Surrogate-model predictions

- ZnO, N in interstitial configuration, q = -3, wurtzite: surrogate r2SCAN migration enthalpy 1.65 eV
- Ga2O3 (C2/m), +2 state of the interstitial Ta atom, β-phase: ML-r2SCAN migration barrier 1.22 eV
- orthorhombic NiSi, W_Si bound to a nearest-neighbour Si vacancy: ML-predicted r2SCAN energy barrier for diffusion (excluding formation) 1.81 eV
- tetragonal ZrO2, interstitially diffusing S carrying total charge 0: surrogate HSE06 energy barrier for diffusion (excluding formation) 0.93 eV
- rutile SnO2, interstitial Nb, q = +3: ML-estimated HSE06 energy barrier for diffusion (excluding formation) 1.59 eV
- Si3N4, Nb_i^0, β-phase: surrogate HSE06 migration barrier 0.91 eV
- ZnTe, 0 state of interstitial W, zinc-blende: estimated r2SCAN rate-limiting migration barrier 1.1 eV
- SiC (P63mc), migration of interstitial P, 4H, charge +1: surrogate HSE06 rate-limiting migration barrier 1.64 eV
- bulk 2H-WS2, mobile interstitial Ge carrying total charge -2: ML-HSE06 long-range migration barrier 1.23 eV
- polar orthorhombic HfO2, Fe_Hf–V_Hf pair [-4]: surrogate r2SCAN migration barrier 2.47 eV
- Ge, Ga(Ge) diffusing via V(Ge) carrying total charge +1, diamond-cubic: estimated HSE06 migration enthalpy 1.17 eV
- Ag (Fm-3m), vacancy-mediated Ga diffusion, fcc, on Ag's site, paired with a vacancy of Ag: surrogate r2SCAN long-range migration barrier 0.58 eV
- BAs, interstitial Ta atom carrying total charge +2, zinc-blende: surrogate r2SCAN activation energy for migration 2.83 eV
- Y2O3, substitutional As on the O sublattice diffusing with a O vacancy, q = -1, bixbyite: ML-r2SCAN migration barrier 2.96 eV
- Al2O3 (R-3c), Fe migration by the interstitial mechanism, corundum, charge +1: surrogate HSE06 migration energy 2.67 eV
- zinc-blende CdTe, interstitial Ar atom in the 0 charge state: surrogate HSE06 hopping barrier for long-range diffusion 0.78 eV
- zinc-blende GaP, diffusing As interstitials carrying total charge -1: ML-predicted r2SCAN migration barrier 0.82 eV
- SrTiO3 (I4/mcm), interstitial As diffusion, tetragonal, charge +5: ML-predicted HSE06 energy barrier for diffusion (excluding formation) 1.93 eV
- garnet Y3Al5O12, Fe_int carrying total charge +2: ML-estimated r2SCAN diffusion barrier 0.77 eV
- MgO, Sr in interstitial configuration carrying total charge +2, rock-salt: ML-r2SCAN energy barrier for diffusion (excluding formation) 2.04 eV
- TaC (Fm-3m), Li migration by the vacancy mechanism, rock-salt, on C's site, paired with a vacancy of C: ML-r2SCAN energy barrier for diffusion (excluding formation) 4.89 eV
- TiO2 (P42/mnm), interstitial Mo atom, q = +6, rutile: surrogate HSE06 migration energy 1.36 eV
- InP, Ni interstitial carrying total charge 0, zinc-blende: surrogate HSE06 migration enthalpy 0.67 eV
- YOF, Nb_Y bound to a nearest-neighbour Y vacancy in charge state -1, rhombohedral: ML-predicted r2SCAN activation energy for migration 3.46 eV